Surrogate-model predictions

According to estimated hybrid DFT (HSE06), P incorporated on the O sublattice neighboring Sc incorporated on the Hf sublattice in HfZrO4 [Pc] (an ordered alloy) has a binding energy (energy cost of separating the pair) for Fermi level at the host's own trapped hole's level of 1.43 eV.
At the estimated hybrid DFT (HSE06) level, interstitial C neighboring interstitial F in wurtzite GaN [P63mc] shows a binding energy (energy cost of separating the pair) for C_i^{•} + F_i′ -> (C_i-F_i)^{×} of 1.53 eV.
According to surrogate hybrid DFT (HSE06), interstitial Li neighboring interstitial Li in 4H-SiC [P63mc] has a binding energy (energy cost of separating the pair) for neutral pair from neutral constituents of 1.51 eV.
According to ML-estimated hybrid DFT (HSE06), interstitial F neighboring interstitial Li in baddeleyite-type HfO2 has a binding energy (energy cost of separating the pair) for EF = Ev + Eg/2 of 0.67 eV.
At the ML-predicted hybrid DFT (HSE06) level, interstitial Na next to interstitial Na in diamond cubic Si [Fd-3m] shows a binding energy (energy cost of separating the pair) for Na_i^{•} + Na_i^{•} + 2 e⁻ -> (Na_i-Na_i)^{×} of -0.03 eV.
According to ML-hybrid DFT (HSE06), Hf incorporated on the Mg sublattice neighboring Ti incorporated on the Mg sublattice in periclase (MgO) has a binding energy (energy cost of separating the pair) for Hf_Mg^{••} + Ti_Mg^{×} -> (Hf_Mg-Ti_Mg)^{••} of 0.34 eV.
At the ML-estimated hybrid DFT (HSE06) level, Ba incorporated on the Be sublattice neighboring Si incorporated on the Be sublattice in wurtzite BeO shows a binding energy (energy cost of separating the pair) for Ba_Be^{•} + Si_Be^{••} -> (Ba_Be-Si_Be)^{•••} of -0.9 eV.
At the ML-hybrid DFT (HSE06) level, F incorporated on the O sublattice neighboring interstitial Cl in α-SnO [P4/nmm] shows a binding energy (energy cost of separating the pair) for p-type limit, EF = Ev of 0.02 eV.
At the ML-hybrid DFT (HSE06) level, C incorporated on the B sublattice neighboring Ga incorporated on the B sublattice in h-BN shows a binding energy (energy cost of separating the pair) for C_B^{×} + Ga_B′ -> (C_B-Ga_B)′ of 0.77 eV.
According to ML-hybrid DFT (HSE06), a substitutional O dopant neighboring a substitutional Pd dopant in diamond (C) has a binding energy (energy cost of separating the pair) for EF = Ev + Eg/2 of 4.65 eV.
At the estimated hybrid DFT (HSE06) level, Sr on Y's site next to interstitial H in cubic Y2O3 [Ia-3] shows a binding energy (energy cost of separating the pair) for Sr_Y^{×} + H_i^{•} -> (Sr_Y-H_i)^{•} of 0.19 eV.
According to ML-predicted hybrid DFT (HSE06), interstitial C neighboring interstitial H in beta-Ga2O3 has a binding energy (energy cost of separating the pair) for C_i^{×} + H_i^{•} + 2 e⁻ -> (C_i-H_i)′ of 0.81 eV.